Machine-learning estimates, not calculations

ML-r2SCAN+rVV10 predicts that a hexagonal TaSi2(0001)/hexagonal Co(0001) junction has a work of separation W_sep of 4.53 J/m².